Predictions of a model fitted to DFT for known or invented materials (not simulated directly)

- silicon strontium zinc oxide glass (Si0.75Sr0.21Zn0.04O1.75): ML-r2SCAN+rVV10 (remark: a learned potential made the glass) average bond distance 1.933 Å
- amorphous In76Hf24 oxide: ML-r2SCAN+rVV10 (remark: a learned potential made the glass) average bond distance 2.144 Å
- zinc silicon gallium niobium oxide glass (Zn0.44Si0.37Ga0.12Nb0.07O1.535): ML-r2SCAN+rVV10 (remark: a learned potential made the glass) average bond distance 1.843 Å
- hafnium lanthanum phosphorus oxide glass (Hf0.72La0.16P0.12O1.98): ML-r2SCAN+rVV10 (remark: a learned potential made the glass) average bond distance 2.140 Å
- Si-C-H-O glass (34 at.% C, 20 at.% H and 10 at.% O, balance Si, ρ = 1.934 g/cm³): ML-r2SCAN+rVV10 (remark: a learned potential made the glass) average bond distance 1.866 Å
- amorphous Ge4Te92Se4: ML-r2SCAN+rVV10 (remark: a learned potential made the glass) average bond distance 2.810 Å
- glassy Co-B-C-Ca (16 at.% B, 13 at.% C and 11 at.% Ca, balance Co): ML-r²SCAN (remark: a learned potential made the glass) average bond distance 2.486 Å
- B27.7La17.7O27.3N27.3 glass: ML-r2SCAN+rVV10 (remark: a learned potential made the glass) average bond distance 2.113 Å
- hafnium aluminum silicon lanthanum oxide glass (Hf0.52Al0.33Si0.11La0.04O1.815): ML-r2SCAN+rVV10 (remark: a learned potential made the glass) average bond distance 2.011 Å
- Nb-Ga-Na-O glass (cation ratio Nb:Ga:Na = 80:14:6): ML-r2SCAN+rVV10 (remark: a learned potential made the glass) average bond distance 1.975 Å
- Te-P-Ge glass (10 at.% P and 3 at.% Ge, balance Te): ML-r2SCAN+rVV10 (remark: a learned potential made the glass) average bond distance 2.756 Å
- tin zirconium boron germanium oxide glass (Sn0.59Zr0.2B0.16Ge0.05O1.92): ML-r2SCAN+rVV10 (remark: a learned potential made the glass) average bond distance 2.018 Å
- Si-Se glass (48 at.% Se, balance Si): ML-r2SCAN+rVV10 (remark: a learned potential made the glass) average bond distance 2.326 Å
- amorphous Ge43Te22S35: ML-r2SCAN+rVV10 (remark: a learned potential made the glass) average bond distance 2.447 Å
- glassy Ni-Bi-Al (16 at.% Bi and 6 at.% Al, balance Ni): ML-r²SCAN (remark: a learned potential made the glass) average bond distance 2.577 Å
- boron phosphorus calcium aluminum oxide glass (B0.7P0.11Ca0.11Al0.08O1.555): ML-r2SCAN+rVV10 (remark: a learned potential made the glass) average bond distance 1.635 Å
- Si:H glass (26 at.% H, ρ = 2.191 g/cm³): ML-r2SCAN+rVV10 (remark: a learned potential made the glass) average bond distance 2.335 Å
- silicon lanthanum hafnium oxide glass (Si0.54La0.24Hf0.22O1.88): ML-r2SCAN+rVV10 (remark: a learned potential made the glass) average bond distance 2.039 Å
- silicon titanium phosphorus tin oxide glass (Si0.48Ti0.37P0.08Sn0.07O2.04): ML-r2SCAN+rVV10 (remark: a learned potential made the glass) average bond distance 1.751 Å
- aluminum silicon hafnium oxide glass (Al0.54Si0.42Hf0.04O1.73): ML-r2SCAN+rVV10 (remark: a learned potential made the glass) average bond distance 1.747 Å
- Se-Te-As-P glass (16 at.% Te, 8 at.% As and 5 at.% P, balance Se): ML-r2SCAN+rVV10 (remark: a learned potential made the glass) average bond distance 2.443 Å
- tellurium tantalum titanium oxide glass (Te0.74Ta0.22Ti0.04O2.11): ML-r2SCAN+rVV10 (remark: a learned potential made the glass) average bond distance 1.957 Å
- Se-Sn-As glass (25 at.% Sn and 14 at.% As, balance Se): ML-r2SCAN+rVV10 (remark: a learned potential made the glass) average bond distance 2.583 Å
- Si-W-O glass (cation ratio Si:W = 85:15): ML-r2SCAN+rVV10 (remark: a learned potential made the glass) average bond distance 1.684 Å
- glassy W-Ge-Zr (33 at.% Ge and 12 at.% Zr, balance W): ML-r²SCAN (remark: a learned potential made the glass) average bond distance 2.838 Å
- amorphous B62C38 oxide: ML-r2SCAN+rVV10 (remark: a learned potential made the glass) average bond distance 1.451 Å
- silicon boron aluminum oxide glass (Si0.68B0.25Al0.07O1.84): ML-r2SCAN+rVV10 (remark: a learned potential made the glass) average bond distance 1.573 Å
- tantalum gallium zinc oxide glass (Ta0.58Ga0.25Zn0.17O1.995): ML-r2SCAN+rVV10 (remark: a learned potential made the glass) average bond distance 1.951 Å
- ITO glass (In:Sn = 59:41): ML-r2SCAN+rVV10 (remark: a learned potential made the glass) average bond distance 2.122 Å
- aluminum hafnium magnesium oxide glass (Al0.54Hf0.31Mg0.15O1.58): ML-r2SCAN+rVV10 (remark: a learned potential made the glass) average bond distance 1.953 Å
- lanthanum strontium hafnium oxide glass (La0.47Sr0.4Hf0.13O1.365): ML-r2SCAN+rVV10 (remark: a learned potential made the glass) average bond distance 2.438 Å
- amorphous Fe59Co16Mo18Zr7: ML-r²SCAN (remark: a learned potential made the glass) average bond distance 2.675 Å